Estimated by a model fitted to DFT

InGaO3 (0001) [P63/mmc] on top of ScAlN2 (100) [Pmc21] [wurtzite (11-20)] by ML-r2SCAN+rVV10 -> work of separation 2.85 J/m²
Nb2AlC (10-10) [P63/mmc] on top of MoTe2 (001) [P21/m] by ML-r2SCAN+rVV10 -> work of separation 1.01 J/m²
Nb3Te (111) [Pm-3n] on top of Co2AlSi2 (0001) [P-3m1] by ML-r2SCAN+rVV10 -> work of separation 3.74 J/m²
Ti5Al2C3 (0001) [R-3m] on top of ThSiO4 (110) [I41/amd] by ML-r2SCAN+rVV10 (remark: this method failed a lab check: work of separation) -> work of separation 2.26 J/m²
Rh2P (100) [Fm-3m] on top of Ba2HfS4 (001) [I4/mmm] by ML-r2SCAN+rVV10 (remark: this method failed a lab check: work of separation) -> work of separation 1.68 J/m²
WC (10-11) [P-6m2] on top of GeO2 (10-10) [P3121] by ML-r2SCAN+rVV10 (remark: this method failed a lab check: work of separation) -> work of separation 3.85 J/m²
ScGe (001) [Cmcm] on top of BaSiN2 (010) [Cmce] by ML-r2SCAN+rVV10 (remark: this method failed a lab check: work of separation) -> work of separation 0.61 J/m²
Ta2C (10-10) [P-3m1] on top of WC (10-10) [P-6m2] by ML-r2SCAN+rVV10 -> work of separation 5.92 J/m²